Estimated by a model fitted to DFT

compound  case  functional  migration enthalpy [eV]
silicon  Sb interstitial carrying total charge 0  surrogate HSE06  0.79